Estimates, from a fitted model

Columns: ML-estimated melting temperature T_m [kelvin]; ML-estimated highest optical phonon frequency [cm⁻¹]
EuO₃Yb: 2446, 580
Fe₃K₆O₁₂Pd₃S: 1155, 880